Machine-learning estimates, not calculations

ML-r2SCAN+rVV10 run on HfTe2(0001) on top of CaIn2P2(0001) (remark: this method failed a lab check: work of separation) finished: work of separation = 0.9 J/m^2
ML-r2SCAN+rVV10 run on Mo2N(001) on top of Bi2Se3(0001) (remark: this method failed a lab check: work of separation) finished: work of separation = 1.4 J/m^2
ML-r2SCAN+rVV10 run on Fm-3m Al(110) on Pnma SrCaSi(100) (remark: this method failed a lab check: work of separation) finished: work of separation = 1.3 J/m^2
ML-r2SCAN+rVV10 run on Ni3Si(110) on top of β-W(100) finished: work of separation = 5.7 J/m^2
ML-r2SCAN+rVV10 run on NbB2(10-11) on top of Si2N2O(010) (remark: this method failed a lab check: work of separation) finished: work of separation = 1.8 J/m^2
ML-r2SCAN+rVV10 run on SnSe(010) [Cmcm] on top of Ba3TiS5(001) finished: work of separation = 0.6 J/m^2
ML-r2SCAN+rVV10 run on Pm-3m TmIn3(110) on Fd-3m C(100) (remark: this method failed a lab check: work of separation) finished: work of separation = 3.6 J/m^2
ML-r2SCAN+rVV10 run on P63/mmc V2GaC(10-10) on I41/amd HfSiO4(100) (remark: this method failed a lab check: work of separation) finished: work of separation = 0.7 J/m^2
ML-r2SCAN+rVV10 run on SrTl(111) on top of Ag(110) finished: work of separation = 1.6 J/m^2
ML-r2SCAN+rVV10 run on Lu2Sn2O7(110) on top of Sr2GeSe4(100) finished: work of separation = 1.1 J/m^2
ML-r2SCAN+rVV10 run on Os(10-10) on top of CoSn(10-10) finished: work of separation = 4.8 J/m^2
ML-r2SCAN+rVV10 run on Y5Si3(0001) on top of ZnTe(111)B (remark: this method failed a lab check: work of separation) finished: work of separation = 1.7 J/m^2
ML-r2SCAN+rVV10 run on CuGaSe2(101) on top of Ar(100) finished: work of separation = 0.1 J/m^2
ML-r2SCAN+rVV10 run on Ni2B(101) on top of Nd(0001) finished: work of separation = 3.6 J/m^2
ML-r2SCAN+rVV10 run on Ir3Ge7(100) on top of Mo2N(001) finished: work of separation = 2.9 J/m^2
ML-r2SCAN+rVV10 run on Fm-3m Pt(110) on Fm-3m PtSn2(111) finished: work of separation = 3.3 J/m^2